A fitted model's guesses for materials that may not exist (not first-principles results).

MgMnCr₂Ge₂Mo₂S₁₂ (space group P1̄, No. 2), manganese vacancy; ML-r²SCAN+rVV10 with HSE06 band edges (remark: further charges may be stable); transition level above valence band (0/-1): 0.37 eV